amorphous Al47In29Ga24 oxide was studied in ML-r2SCAN+rVV10 (remark: a learned potential made the glass), where its mass density (ρ) equals 4.83 g/cm³.
Within ML-r2SCAN+rVV10, amorphous (TeO$_{2}$)$_{0.63}$(Al$_{2}$O$_{3}$)$_{0.24}$(La$_{2}$O$_{3}$)$_{0.13}$ (remark: a learned potential made the glass) is found to have a mass density (ρ) of 5.02 g/cm³.
amorphous La$_{10}$P$_{48}$Se$_{42}$ was studied in ML-r2SCAN+rVV10 (remark: a learned potential made the glass), where its mass density (ρ) equals 4.06 g/cm³.
amorphous (ZnO)$_{0.802}$(In$_{2}$O$_{3}$)$_{0.07}$(SnO$_{2}$)$_{0.128}$ was studied in ML-r2SCAN+rVV10 (remark: a learned potential made the glass), where its mass density (ρ) equals 5.99 g/cm³.
amorphous (SiO$_{2}$)$_{0.687}$(B$_{2}$O$_{3}$)$_{0.227}$(CaO)$_{0.086}$ was studied in ML-r2SCAN+rVV10 (remark: a learned potential made the glass), where its mass density (ρ) equals 2.16 g/cm³.
amorphous Ge38Sb40Te19Se3 was studied in ML-r2SCAN+rVV10 (remark: a learned potential made the glass), where its mass density (ρ) equals 5.74 g/cm³.
Within ML-r2SCAN+rVV10, amorphous Ti$_{12}$Sb$_{26}$S$_{62}$ (remark: a learned potential made the glass) is found to have a mass density (ρ) of 3.69 g/cm³.
amorphous (HfO$_{2}$)$_{0.488}$(Y$_{2}$O$_{3}$)$_{0.163}$(ZrO$_{2}$)$_{0.174}$(SiO$_{2}$)$_{0.174}$ was studied in ML-r2SCAN+rVV10 (remark: a learned potential made the glass), where its mass density (ρ) equals 6.70 g/cm³.
Within ML-r2SCAN+rVV10, amorphous Si$_{0.76}$B$_{0.2}$Y$_{0.04}$O$_{0.999}$N$_{0.587}$ (remark: a learned potential made the glass) is found to have a mass density (ρ) of 2.58 g/cm³.
Within ML-r2SCAN+rVV10, amorphous Si$_{0.62}$Ca$_{0.33}$Y$_{0.05}$O$_{1.344}$N$_{0.201}$ (remark: a learned potential made the glass) is found to have a mass density (ρ) of 2.87 g/cm³.
Within ML-r2SCAN+rVV10, amorphous Zr$_{34}$Te$_{12}$Se$_{54}$ (remark: a learned potential made the glass) is found to have a mass density (ρ) of 5.32 g/cm³.
amorphous Pd$_{21}$Ge$_{63}$Sb$_{4}$Te$_{12}$ was studied in ML-r2SCAN+rVV10 (remark: a learned potential made the glass), where its mass density (ρ) equals 6.23 g/cm³.
Zr$_{71}$Al$_{29}$ glass was studied in ML-DFT (r2SCAN) (remark: a learned potential made the glass), where its mass density (ρ) equals 5.68 g/cm³.
amorphous Hf$_{11}$As$_{14}$Sb$_{49}$Te$_{26}$ was studied in ML-r2SCAN+rVV10 (remark: a learned potential made the glass), where its mass density (ρ) equals 6.46 g/cm³.
amorphous (Ta$_{2}$O$_{5}$)$_{0.527}$(GeO$_{2}$)$_{0.397}$(TiO$_{2}$)$_{0.076}$ was studied in ML-r2SCAN+rVV10 (remark: a learned potential made the glass), where its mass density (ρ) equals 6.47 g/cm³.
amorphous Ta86Ti10Ge4 oxide was studied in ML-r2SCAN+rVV10 (remark: a learned potential made the glass), where its mass density (ρ) equals 7.09 g/cm³.
amorphous Ag$_{31}$Ge$_{22}$Te$_{47}$ was studied in ML-r2SCAN+rVV10 (remark: a learned potential made the glass), where its mass density (ρ) equals 6.65 g/cm³.
amorphous Si$_{0.74}$Ga$_{0.26}$O$_{1.117}$N$_{0.502}$ was studied in ML-r2SCAN+rVV10 (remark: a learned potential made the glass), where its mass density (ρ) equals 3.11 g/cm³.
Within ML-r2SCAN+rVV10, amorphous (Al$_{2}$O$_{3}$)$_{0.29}$(BaO)$_{0.439}$(SiO$_{2}$)$_{0.271}$ (remark: a learned potential made the glass) is found to have a mass density (ρ) of 3.86 g/cm³.
Within ML-r2SCAN+rVV10, amorphous (Al$_{2}$O$_{3}$)$_{0.273}$(ZnO)$_{0.413}$(WO$_{3}$)$_{0.253}$(In$_{2}$O$_{3}$)$_{0.06}$ (remark: a learned potential made the glass) is found to have a mass density (ρ) of 5.17 g/cm³.
amorphous Hf$_{0.74}$La$_{0.26}$O$_{1.707}$N$_{0.109}$ was studied in ML-r2SCAN+rVV10 (remark: a learned potential made the glass), where its mass density (ρ) equals 8.58 g/cm³.
amorphous (B$_{2}$O$_{3}$)$_{0.367}$(SiO$_{2}$)$_{0.561}$(Al$_{2}$O$_{3}$)$_{0.072}$ was studied in ML-r2SCAN+rVV10 (remark: a learned potential made the glass), where its mass density (ρ) equals 2.05 g/cm³.
Within ML-r2SCAN+rVV10, amorphous Ge$_{13}$Sb$_{14}$S$_{73}$ (remark: a learned potential made the glass) is found to have a mass density (ρ) of 3.00 g/cm³.
Fe$_{62}$Ti$_{7}$B$_{31}$ glass was studied in ML-DFT (r2SCAN) (remark: a learned potential made the glass), where its mass density (ρ) equals 6.85 g/cm³.